monolayer zirconium triselenide/niobium carbide (100) by ML-r2SCAN+rVV10 with HSE06 band edges (remark: this method failed a lab check) -> n-type SBH 0.39 eV
monolayer tin monosulfide/Td-WTe2 by ML-r2SCAN+rVV10 with HSE06 band edges (remark: this method failed a lab check) -> n-type SBH 1.59 eV